rhombohedral Ga3O3(MnO4) [#160], Ga vacancy hopping, ion charge: 3, path: the easiest
functional: ML-HSE06 on a learned potential's paths
migration barrier: 1.18 eV

tetragonal ordered Mg2Sn0.5Si0.5 [#123], (113)-oriented surface, from the bulk band edges
functional: ML-r2SCAN
ionization potential: 3.63 eV

rhombohedral Bi2Te3(0001)/monoclinic SrSiO3(100) interface, coincidence cell 3
functional: ML-r2SCAN+rVV10 with HSE06 band edges
valence offset (film less substrate): 1.90 eV

triclinic AgMn(SnO3)2 [#2]
functional: ML-HSE06
estimated band gap: 2.18 eV

orthorhombic lanthanum rhodium oxide (LaRhO3) [#62], C_O defect
functional: ML-HSE06
remark: further charges may be stable
transition level above valence band (0/-1): 1.54 eV

In0.6875Al0.3125P0.8125Sb0.1875/InP0.1875As0.8125 heterojunction grown on In0.75Al0.25As(001)
functional: ML-HSE06 + SOC
remark: this method failed a lab check
electron barrier from the first layer into the second: -0.70 eV

rhombohedral strontium nitride chloride (Sr2NCl) [#166]
functional: ML-r2SCAN
static dielectric constant: 13.7

ScMnV2Cu5Ru4 [P-1]
functional: ML-r2SCAN
estimated band gap: 0.00 eV

orthorhombic BiSbSeS2 [#62]
functional: ML-HSE06
estimated band gap: 1.54 eV

rhombohedral SiAg2GePbS5 [#148]
functional: ML-r2SCAN
bulk modulus: 36.7 GPa

amorphous H0.53B0.47 (2.452 g/cc)
functional: ML-r2SCAN+rVV10
remark: a learned potential made the glass
Young's modulus: 380 GPa

1L MoSSe (Se side down) contacted by AuAl2(111)
functional: ML-r2SCAN+rVV10 with HSE06 band edges
remark: this method failed a lab check
electron barrier: 0.73 eV